Provenance: each value below was estimated by a machine-learned model emulating the named method, and none was calculated or measured. Some random noise has been added.

In estimated r2SCAN, the bulk-to-interface transfer energy (dopant energy at the best interface site minus that in the semiconductor) associated with interstitial Li at the junction of CaPb3 and Si(001) (remark: an idealized interface) is -0.03 eV.
The estimated r2SCAN prediction for the interfacial dopant segregation energy of the Ag interstitial at the boundary between Si(110) and a film of W (remark: an idealized interface) is about -1.77 eV.
The short answer is that the estimated r2SCAN interfacial dopant segregation energy for Au at an interstitial site at the boundary between SiGe(001) and a film of TiNi2Ga (remark: an idealized interface) is -1.50 eV.
We consider one Cu atom in an interstitial position at the interface of RhSi on Si(110) (remark: an idealized interface), for which the estimated r2SCAN segregation energy per dopant atom is -1.6 eV.
For reference, the estimated r2SCAN interfacial segregation energy (energy at the preferred interface site, taking the semiconductor interior as zero) for interstitial Mo at the interface of Si3Ge(001) with an overlayer of amorphous Al0.5Ca0.5O0.91N0.23 (remark: an idealized interface; a learned potential made the glass) is -0.3 eV.
System: an interstitial Cr atom at the junction of V2C and Si(001) (remark: an idealized interface); functional: estimated r2SCAN; dopant segregation energy (best interface site relative to the semiconductor interior, negative if the interface is preferred): -2.6 eV.
This section concerns the B interstitial at the boundary between SiGe(001) and a film of RhSi (remark: an idealized interface), whose dopant segregation energy (positive if the dopant prefers the semiconductor interior to every interface site) in estimated r2SCAN is about -3.03 eV.
The value we adopt for the estimated r2SCAN best-site segregation energy of Se on the Si sublattice sitting between the CoSi film and the Si(110) surface (remark: an idealized interface) is -1.7 eV.
The estimated r2SCAN result for the interface segregation energy (lowest-energy interface site minus semiconductor bulk site) of the W_i defect at an interface site in the Yb (fcc)/Si(111) stack (remark: an idealized interface) is -1.2 eV.
